We used a machine-learned model to estimate what the named method would give for every value below; these are not calculations or measurements. Some random noise has been added.

For a system consisting of the Agᵢ–Re_Sr center in tetragonal strontium titanium trioxide, the ML-estimated HSE06 binding energy (positive if they attract) (between neutral defects) is 3.1 eV.
When Nb(110) deposited over N at an areal density of 5.9 nm^-2 on tetragonal zirconia-structured ZrO2(101) (remark: this method failed a lab check: a work of adhesion's change between two substrates) is treated with ML-estimated r2SCAN+rVV10, the relaxed work of separation is 2.0 J m-2.
Here the total binding energy (energy released on assembling the neutral cluster from isolated neutral defects) for a vacancy decorated with one N and two P on adjacent substitutional sites in diamond-cubic Ge (Fd-3m) is given by ML-estimated HSE06 as about 4.7 eV.
Turning to Be on Si's site next to Ru on Si's site in zinc-blende SiGe (F-43m, an ordered alloy), the ML-estimated HSE06 association energy (energy cost of separating the pair) for neutral pair from neutral constituents amounts to 0.5 eV.
Evaluating the interface segregation energy (lowest-energy interface site minus semiconductor bulk site) for one Sc atom in an interstitial position at the Si(111) face beneath a layer of TiAl3 (D022) (remark: an idealized interface) with ML-estimated r2SCAN gives -1.81 eV.
When the $\mathrm{La_{Si}}$-$\mathrm{Na_{i}}$ associate in zinc-blende GeSi (F-43m, ordered alloy) is treated with ML-estimated HSE06, the binding energy of the complex for neutral defects (positive = bound) is 2.2 eV.
What does ML-estimated HSE06 give for the E<sub>b</sub> (> 0 is attractive) for neutral pair from neutral constituents of the Ti-Ni pair (Ti<sub>B</sub>–Ni<sub>i</sub>) in cubic boron monoarsenide? 1.81 eV.
For the relaxed film-substrate work of separation for Al3Sc(111) deposited over N impurities at 6.7e14 cm⁻² on CaF2(111) (remark: not checked against measurements), the ML-estimated r2SCAN value is about 0.8 J m-2.
Here the binding energy E_b for neutral defects (energy released on pairing) for a vacancy of Ge next to O on Si's site in zinc-blende SiGe (F-43m, an ordered alloy) is given by ML-estimated HSE06 as 1.5 eV.
For Ru_Ti–Ta_i in anatase TiO2, ML-estimated HSE06 gives the pairing energy (neutral pair from neutral constituents, isolated defects minus complex) as 4.1 eV.
Density functional theory with ML-estimated r2SCAN puts the energy of segregation (dopant at the optimal interface site minus dopant in the semiconductor) for a single Li interstitial at the plane of contact between Ni3Ge and Si(110) (remark: an idealized interface) at -0.9 eV.
